Calculated results with some random noise added

Crystal; Symmetry; Case; Functional; Remark; Result
θ-Al2O3; -; V_Al vacancy beside Ga at an Al site; approximate HSE06; -; energy of the -1/-2 transition above the valence band top 2.01 eV
4H-SiC; P63mc; C on Si's site next to Cl on C's site; approximate HSE06; C_Si–Cl_C can rearrange into a lower defect; ε(+1/0) above the valence band maximum 2.6 eV
InGaZnO4; P2/m; vacancy on the In sublattice adjacent to Si on the Ga sublattice, an ordered alloy; approximate HSE06; Si_Ga–v_In can rearrange into a lower defect; -1/-2 level, VBM-referenced 1.13 eV
wurtzite GaN; P63mc; As_N-Li_Ga complex; approximate HSE06; As_N–Li_Ga can rearrange into a lower defect; transition level above valence band (+1/0) 1.26 eV
polar orthorhombic HfO2; -; nearest-neighbor pair of Zr at a Hf site and C on the O site; approximate HSE06; -; E(+3/+1) − E_VBM 3.02 eV
low quartz (SiO2); -; Ge_Si-V_O complex; approximate HSE06; the host may rearrange around Ge_Si–v_O(-2); transition level above valence band (-1/-2) 7.51 eV
HfZrO4; Pc; vacancy on the hafnium site paired with an extra, interstitial hydrogen atom, an ordered alloy; approximate HSE06; "the host may rearrange around v_Hf–H_i(+1); the host may rearrange around v_Hf–H_i(0)"; thermodynamic charge transition level (+1/0) from the valence band 1.85 eV
MgO; Fm-3m; Sc on Mg's site next to Sc on Mg's site; approximate HSE06; -; +1/0 level relative to the VBM 6.02 eV